crystal & space group & system & method & remark & result \\
\hline
Ta$_{2}$Se contact to 1L-ZrS$_{2}$ & - & - & ML-r²SCAN+rVV10 & - & unrelaxed work of separation W$_{sep}$ 0.43 J m⁻² \\
amorphous As47Ga5Te48 & - & - & ML-r²SCAN+rVV10 & a learned potential made the glass & Young's modulus 21.3 GPa \\
In1 Sm1 Zr1 & P-62m, No. 189 & neutral missing In atom, In-rich conditions & ML-r2SCAN meta-GGA & - & defect formation energy 2.68 eV \\
Rb(H2Se)(SeH) & P-1 & - & ML-r²SCAN+rVV10 & - & conduction-band effective mass 0.41 m0 \\
Zn0.875Cd0.125Se/Zn0.0625Mg0.9375Se on Zn0.875Cd0.125Se(001) & - & - & ML-HSE06+SOC & this method failed a lab check & VBM of Zn$_{0.875}$Cd$_{0.125}$Se relative to Zn$_{0.0625}$Mg$_{0.9375}$Se 0.76 eV \\
Bi1 Fe1 O6 Sr2 & P1, No. 1 & native O interstitial & ML-r²SCAN with HSE06 band edges & further charges may be stable & charge-state transition level (0/−1) referenced to the VBM 1.36 eV \\
Ce3 Ge2 Rh2 & P-6m2, No. 187 & - & ML-r2SCAN meta-GGA & - & shear modulus μ 27.3 GPa \\
Ni1 Os1 Re1 Sb4 Ta2 & P2$_{1}$, No. 4 & - & ML-r²SCAN, quasi-harmonic to first order & - & r²SCAN orientation-averaged coefficient of linear thermal expansion at 300 K 7.2 10⁻⁶/K \\
amorphous Fe$_{51}$B$_{25}$Zr$_{24}$ & - & - & ML-r2SCAN meta-GGA & a learned potential made the glass & E$_{form}$ -0.10 eV/atom \\
Ge3 Ir1 Li2 & C2/m, No. 12 & - & ML-r2SCAN meta-GGA & - & bulk resistivity at room temperature 58 μΩ-cm \\
H16 N4 O1 Ru13 S1 & P-1, No. 2 & - & ML-HSE06 hybrid DFT & - & predicted bandgap energy 0.10 eV \\
amorphous SiO2/HfO2 with an oxide layer of 50% Mg and 50% Po & - & - & ML-r2SCAN meta-GGA & a learned potential made the glass; this method failed a lab check; the HfO2 is largely crystalline & gate threshold voltage shift -0.691 V \\
ordered ZrSn$_{0.125}$Si$_{0.875}$ & Fm-3m, No. 225 & - & ML-r²SCAN, quasi-harmonic to first order & - & r²SCAN orientation-averaged coefficient of linear thermal expansion at 300 K 7.9 10⁻⁶/K \\
Ba3IrO6 & R-3 & (01-12) surface, from the bulk band edges & ML-r2SCAN meta-GGA & - & ionization energy 3.32 eV \\
Fm-3m Pd(110) on F-43m GaAs(110), fit 2 & - & - & ML-r²SCAN+rVV10 & this method failed a lab check & ideal work of separation 2.87 J m⁻² \\
Ba4 Ca2 Mg3 S9 & C2, No. 5 & - & ML-DD-r²SCANH with spin-orbit coupling & - & predicted bandgap energy 4.14 eV \\
Bi1 Ce2 Cs3 Te6 & C2/m, No. 12 & Co at an interstitial site, defect formation energy minimized over growth conditions & ML-r²SCAN+rVV10 with HSE06 band edges & further charges may be stable & defect formation energy at mid-gap 1.92 eV \\
Ge1 Ni2 Sc1 & Cmcm, No. 63 & (0 1 0) surface & ML-r2SCAN meta-GGA & - & WF 3.21 eV \\
LiNiCoF6 & P42nm & - & ML-HSE06 hybrid DFT & - & predicted bandgap energy 3.18 eV \\
interface between crystalline Ti$_{3}$MoN$_{4}$ and a-HfO$_{2}$ & - & - & ML-r2SCAN meta-GGA & a learned potential made the glass; this method failed a lab check & metal gate effective work function 3.76 eV \\
Sb(0001) on B-ended Mo2B(001) (CuAl2 structure) & - & - & ML-r²SCAN+rVV10 & this method failed a lab check & ideal work of separation 1.21 J m⁻² \\
KScSeS & R3m & (11-20) surface & ML-r2SCAN meta-GGA & - & ionization energy 4.61 eV \\
tetragonal ZnGeP$_{2}$(110)/trigonal SiO$_{2}$(10-10) interface & - & - & ML-r²SCAN+rVV10 with HSE06 band edges & - & VBM of ZnGeP$_{2}$ relative to SiO$_{2}$ 3.45 eV \\
Ga(010) contact to 1L-PdS$_{2}$ & - & - & ML-r²SCAN+rVV10 with HSE06 band edges & this method failed a lab check & Φ$_{Bn}$ 0.63 eV \\